Estimates for ideal, clean interfaces

We ran ML-predicted r2SCAN+rVV10 on the antifluorite Ir2P(100)/cubic Li2S(110) interface (remark: this method failed a lab check: work of separation) and found that its work of separation is 1.67 J/m².